These calculated values have been blurred a little, so none is exact.

[approximate PBE0] The transition level (0/2-) above E_v for an O–B defect pair (O_{N}–B_{Si}) in sinoite (disilicon dinitride oxide) is about 5.81 eV.
The approximate hybrid DFT (HSE06) data give the donor level (+/0) above E_v for a H–Al defect pair (H_{i}–Al_{Hf}) in hafnium zirconate (HfZrO4) (Pc, ordered alloy) as 0.0 eV.
Applied to Mg on In's site next to Mo on In's site in bixbyite In2O3 (Ia-3), approximate PBE0 gives the double donor level (2+/+) above E_v as 2.4 eV.
The table lists the approximate PBE0 E_bind for Zn_{Ga}^{0} + V_{Ga}^{0} → (Zn_{Ga}–V_{Ga})^{0} (positive = bound) for a vacancy–Zn defect pair (V_{Ga}–Zn_{Ga}) in indium gallium zinc oxide (InGaZnO4) (P2/m, ordered alloy) (remark: the host may rearrange around Zn_Ga–v_Ga(0); the host may rearrange around v_Ga(0); v_Ga can rearrange into a lower defect) as 0.8 eV.
Here the segregation energy normalised per defect for a Σ3(112) grain boundary in Rh with O in hole 2 is given by approximate r2SCAN (Ansatz, on a learned potential's structure, mesh ang: 32) as about -0.4 eV.
Estimated ideal work of separation (unrelaxed) for the Pd(100)/single-layer WS2 junction (approximate r2SCAN+rVV10): about 2.5 J/m2.
